Machine-learning estimates, not calculations

The magnesium-fluorine pair (Mg_Al–F_i) in sapphire (Al2O3) was studied in ML-HSE (remark: shallow levels aren't counted), where its (2+/1+) thermodynamic transition level below the conduction band edge equals 8 eV.
Mn on Hf's site next to W on Hf's site in HfO2 (Pca21) was studied in ML-estimated HSE (remark: shallow levels aren't counted), where its (2+/1+) thermodynamic transition level below the conduction band edge equals 4.35 eV.